{"compound": "P-4m2 HgCdTe2(100) [zincblende (110)] on F-43m VFeSb(110)", "method": "ML-r²SCAN+rVV10 with HSE06 band edges", "VBO (HgCdTe2 − VFeSb) [eV]": -0.3}
{"compound": "Pnma LaInO3(100) on P21/c XeF4(10-2)", "method": "ML-r²SCAN+rVV10 with HSE06 band edges", "VBO (LaInO3 − XeF4) [eV]": 1.2}
{"compound": "TiO2 (101) (I41/amd)/Tb2O2Te (102) heterointerface, lattice match 2", "method": "ML-r²SCAN+rVV10 with HSE06 band edges", "remark": "4f levels left out", "VBO (TiO2 − Tb2O2Te) [eV]": -3.3}
{"compound": "I41/amd BaCu2O2(100) on P4/nmm SnO(001)", "method": "ML-r²SCAN+rVV10 with HSE06 band edges", "VBO (BaCu2O2 − SnO) [eV]": -0.6}